| crystal | space group | method | shear modulus G [GPa] |
|---|---|---|---|
| Sr2Ga2GeO7 | P-421m | ML-r2SCAN | 42.7 |